Machine-learning estimates, not calculations

formula	functional	remark	ideal work of separation [J/m^2]
LaTe(100)/TiRu(100) interface	ML-estimated r2SCAN+rVV10	-	2.6
FeB(210)/ZrSi(010) interface	ML-estimated r2SCAN+rVV10	-	3
AlInAs$_{2}$(112) [zincblende (110)]/BaZnF$_{4}$(010) interface	ML-estimated r2SCAN+rVV10	-	0.8
W$_{2}$C(010)/Pr$_{2}$O$_{2}$Se(0001) interface	ML-estimated r2SCAN+rVV10	this method failed a lab check: work of separation	2.3